Machine-learning estimates, not calculations

ML-predicted HSE06 predicts that one Mg atom in place of a host Si atom next to Pd at a site normally held by C in 4H-SiC (remark: shallow levels aren't counted) has a transition level for -1/-2 relative to the VBM of 2.54 eV.
ML-estimated HSE06 gives a complex of the Ta-on-Hf substitution and the Ag_Hf substitutional defect at nearest-neighbour separation in monoclinic HfO2 a reaction energy gain for Ag_Hf(-2) + Ta_Hf(+1) → Ag_Hf–Ta_Hf(-1) of 0.67 eV.
estimated HSE06 predicts that a Cl_O substitution paired with germanium substituting for aluminum in θ-Al2O3 in C2/m (remark: shallow levels aren't counted) has a thermodynamic charge transition level (0/-2) from the valence band of 6.56 eV.